crystal, space group, system, functional, remark, result
ZrPdF8, No. 4, -, ML-r2SCAN+rVV10, -, hole effective mass m_p* 13 m0
beryllium telluride (BeTe), No. 216, "(110) face, from the bulk band edges", ML-r2SCAN+rVV10, -, valence band maximum below the vacuum level 5.4 eV
AlSbSe3, No. 160, absolute temperature 300 K, ML-r2SCAN, -, isotopically pure lattice thermal conductivity 2.0 W m⁻¹ K⁻¹
monolayer SnSe2 on NiSi2(111), -, -, ML-r2SCAN+rVV10, -, unrelaxed work of separation W_sep 0.9 J m⁻²
amorphous Si0.51Sr0.4Sc0.09O0.95N0.41, -, -, ML-r2SCAN, a learned potential made the glass, formation energy E_f -2.6 eV per atom
Mn3Al4Zn8Co2Os4, Immm, -, ML-r2SCAN, -, bulk modulus K 154 GPa
amorphous Al2O3/P2O5-doped SiO2 (5.5 mol% Al2O3 and 5 mol% P2O5), -, -, ML-r2SCAN+rVV10, a learned potential made the glass, density 2.3 g/cm3
RuTlOS2, No. 123, -, ML-HSE06, -, predicted VBM–CBM gap 0.0 eV